| compound | method | remark | E_c(second layer) - E_c(first layer) [eV] |
|---|---|---|---|
| Ga0.3125Al0.6875As–AlSb0.4375As0.5625 heterointerface on GaAs(001) | ML-HSE06 with spin–orbit coupling | this method failed a lab check | -0.23 |
| Al0.9375In0.0625N–Ga0.5625Al0.4375N heterointerface on ZnO(0001) | ML-HSE06 with spin–orbit coupling | this method failed a lab check | -0.49 |
| In0.375Al0.625As0.625P0.375–AlSb0.5625P0.4375 heterointerface on GaAs(001) | ML-HSE06 with spin–orbit coupling | this method failed a lab check | -0.21 |
| Ga0.9375In0.0625Sb–GaSb heterointerface on InP(001) | ML-HSE06 with spin–orbit coupling | this method failed a lab check | 0.07 |
| InP–Ga0.5625In0.4375As heterointerface on In0.0625Ga0.9375As(001) | ML-HSE06 with spin–orbit coupling | this method failed a lab check | -0.20 |
| In0.5625Al0.1875Ga0.25As–Ge0.4375Si0.5625 heterointerface on ZnSe(110) | ML-HSE06 with spin–orbit coupling | this method failed a lab check | 0.05 |
| Ga0.1875In0.8125As–AlSb0.9375As0.0625 heterointerface on InP(001) | ML-HSE06 with spin–orbit coupling | this method failed a lab check | 1.01 |
| GaAs–In0.375Al0.5625Ga0.0625P heterointerface on GaAs(001) | ML-HSE06 with spin–orbit coupling | this method failed a lab check | 0.06 |
| In0.8125Ga0.1875As0.1875P0.8125–Al0.375Ga0.625As0.0625Sb0.9375 heterointerface on In0.75Al0.25As(001) | ML-HSE06 with spin–orbit coupling | this method failed a lab check | 0.82 |
| In0.5625Al0.4375As0.625P0.375–In0.5Al0.1875Ga0.3125As heterointerface on InP(110) | ML-HSE06 with spin–orbit coupling | this method failed a lab check | -0.36 |
| Ga0.625In0.375As–In0.4375Al0.375Ga0.1875As0.75Sb0.25 heterointerface on GaSb(001) | ML-HSE06 with spin–orbit coupling | this method failed a lab check | 0.48 |
| C–Ge0.0625Si0.9375 heterointerface on Si0.5Ge0.5(001) | ML-HSE06 with spin–orbit coupling | this method failed a lab check | -1.03 |
| In0.6875Ga0.3125As/In0.3125Al0.6875As0.4375P0.5625 on InP(001) | ML-HSE06 with spin–orbit coupling | this method failed a lab check | 0.74 |
| GaSb/In0.1875Al0.8125As0.75Sb0.25 on AlAs0.5Sb0.5(001) | ML-HSE06 with spin–orbit coupling | this method failed a lab check | -0.01 |
| ZnTe–Hg0.3125Zn0.6875Se0.375Te0.625 heterointerface on Zn0.8125Mg0.1875Te(001) | ML-HSE06 with spin–orbit coupling | this method failed a lab check | -1.00 |
| In0.0625Ga0.9375P0.9375Sb0.0625–ZnSe0.625S0.375 heterointerface on ZnS0.125Se0.875(001) | ML-HSE06 with spin–orbit coupling | this method failed a lab check | -0.05 |